Neural-network predictions for real and hypothetical materials (not first-principles results)

[ML-r2SCAN+rVV10] NdDy3 in P63/mmc, #194: shear elastic modulus = 24 GPa
[ML-r2SCAN+rVV10] thallium(III) selenide in R-3m, #166: shear elastic modulus = 13 GPa
[ML-r2SCAN+U] RaSrCu2O4 in P4/mmm: shear elastic modulus = 60 GPa
[ML-r2SCAN+U] Li2Mn3(P2O7)2 in P21/c, #14: shear elastic modulus = 41 GPa